Surrogate-model predictions

Al(111) on YTaO4(−111) (M′-fergusonite structure) by surrogate r2SCAN+rVV10 (remark: this method failed a lab check: a work of adhesion's change between two substrates) -> interface separation energy 0.9 J/m2
P6_3/mmc Nb2GaC(0001) deposited on Pmn2_1 WTe2(001) by surrogate r2SCAN+rVV10 -> work of separation per unit area 1.88 J/m2
I4_1md TaP(001) deposited on R-3m Ba2PCl(10-14) by surrogate r2SCAN+rVV10 (remark: this method failed a lab check: work of separation) -> work of separation per unit area 1.78 J/m2
Cmcm NiB(111) on Cmcm HfGe2(010) by surrogate r2SCAN+rVV10 -> work of separation per unit area 2.96 J/m2
Pm-3m Sr3SnO(110) deposited on C2/c Cu6Sn5(100) by surrogate r2SCAN+rVV10 -> work of separation per unit area 1.33 J/m2
P6_3/mmc Sr(10-11) deposited on P-3m1 CaCd2As2(10-11) by surrogate r2SCAN+rVV10 (remark: this method failed a lab check: work of separation) -> work of separation per unit area 1.44 J/m2
Fm-3m NbC(100) deposited on I-42d ZnSnP2(110) by surrogate r2SCAN+rVV10 (remark: this method failed a lab check: work of separation) -> work of separation per unit area 0.96 J/m2
P6_3/mmc Nb4AlC3(0001) deposited on Fddd TiGe2(111) by surrogate r2SCAN+rVV10 -> work of separation per unit area 3.57 J/m2
Pm-3m YZn(110) deposited on P6_3/mmc Dy(10-11) by surrogate r2SCAN+rVV10 -> work of separation per unit area 2.07 J/m2
Fm-3m ZrC(100) deposited on Im-3m Li(110) by surrogate r2SCAN+rVV10 -> work of separation per unit area 1.43 J/m2
Fm-3m SrF2(110) deposited on Fd-3m MgRh2O4(100) by surrogate r2SCAN+rVV10 -> work of separation per unit area 1.1 J/m2
Cmcm ScGe2(021) on Fd-3m LaPt2(110) by surrogate r2SCAN+rVV10 -> work of separation per unit area 2.83 J/m2
Fd-3m HfW2(110) deposited on F-43m TmNiSb(110) by surrogate r2SCAN+rVV10 (remark: this method failed a lab check: work of separation) -> work of separation per unit area 3.37 J/m2
I4/mmm Gd2BiO2(001) deposited on P6_3/mcm Zr5Al3C(10-10) by surrogate r2SCAN+rVV10 -> work of separation per unit area 2.52 J/m2
V(110) on YSi(111) (CrB structure) by surrogate r2SCAN+rVV10 (remark: this method has passed no lab check, and failed one on pairs that react) -> interface separation energy 3.02 J/m2
P4/mbm Hf3Ge2(111) on Fm-3m NaCl(100) by surrogate r2SCAN+rVV10 (remark: this method failed a lab check: work of separation) -> work of separation per unit area 0.51 J/m2
Pnma GeSe(100) deposited on Pna2_1 BeSiN2(010) by surrogate r2SCAN+rVV10 -> work of separation per unit area 0.66 J/m2
I-43m Ca4Al6O13(100) deposited on P4mm BaTiO3(100) by surrogate r2SCAN+rVV10 -> work of separation per unit area 1.51 J/m2
C2/m CoGe(110) deposited on P6_3/mmc NbSe2(0001) by surrogate r2SCAN+rVV10 -> work of separation per unit area 1.31 J/m2
F-43m BP(111)B on P63/mmc AgAlO2(10-10) by surrogate r2SCAN+rVV10 -> work of separation per unit area 1.04 J/m2
Pbcn W2C(101) deposited on P6_3mc CdBr2(0001) by surrogate r2SCAN+rVV10 (remark: this method failed a lab check: work of separation) -> work of separation per unit area 0.69 J/m2
Im-3m V(100) deposited on Pm-3m Sc3InN(100) by surrogate r2SCAN+rVV10 -> work of separation per unit area 2.89 J/m2
F-43m InAs(100) deposited on Pnma MoO3(100) by surrogate r2SCAN+rVV10 -> work of separation per unit area 0.39 J/m2
Cu(111) on Pt-ended PtCoO2(0001) (delafossite structure) by surrogate r2SCAN+rVV10 (remark: this method has passed no lab check, and failed one on pairs that react) -> interface separation energy 4.86 J/m2